Surrogate-model predictions

Ti$_8$C$_5$(01$\bar{1}$2) grown on CuSbS$_2$(001) by ML-estimated r²SCAN+rVV10 (remark: this method failed a lab check: work of separation) -> ideal work of separation 2.9 J m-2
NiSi(111) grown on RbHgF$_3$(110) by ML-estimated r²SCAN+rVV10 (remark: this method failed a lab check: work of separation) -> ideal work of separation 2.1 J m-2
Fm-3m Co2FeAl(100) on Cmc21 BaZnF4(010) by ML-estimated r²SCAN+rVV10 (remark: this method failed a lab check: work of separation) -> ideal work of separation 0.9 J m-2
R-3m NaYS2(0001) on P21/c HfO2(10-1) by ML-estimated r²SCAN+rVV10 -> ideal work of separation 0.6 J m-2